Estimated by a model fitted to DFT

Within surrogate r2SCAN+rVV10, AlN (11-20) [P6<sub>3</sub>mc] covered by B<sub>6</sub>O (01-12) [R-3m] is found to have a work of interfacial separation of 3.79 J/m^2.
P63/mcm Hf5Si3(10-10) on Pnma SrNbO3(100) was studied in surrogate r2SCAN+rVV10, where its work of interfacial separation equals 2.84 J/m^2.
Within surrogate r2SCAN+rVV10, P42/mnm MgF2(100) on Pm-3m KMgF3(100) is found to have a work of interfacial separation of 0.55 J/m^2.
Within surrogate r2SCAN+rVV10, V (111) [Im-3m] covered by PtSi (101) [Pnma] is found to have a work of interfacial separation of 4.63 J/m^2.